Surrogate-model predictions

Q: What does estimated r2SCAN give for diffusion of interstitial sulfur in tetragonal zirconia (doubly negative)?
A: The migration barrier is 1.21 eV.

Task: estimate the ML-predicted r2SCAN result for V(C)-mediated Hf(C) diffusion in 4H-silicon carbide (singly positive).
Answer: migration barrier 4.95 eV